Q: What does ML-r²SCAN+rVV10 give for tetragonal NiF2(100) on orthorhombic BaI2(001) (remark: this method failed a lab check)?
A: The work of separation is 0.58 J/m².

Task: estimate the ML-r²SCAN+rVV10 result for cubic KMgF3(110) on hexagonal SrIn2P2(10-10) (remark: this method failed a lab check).
Answer: work of separation 0.44 J/m²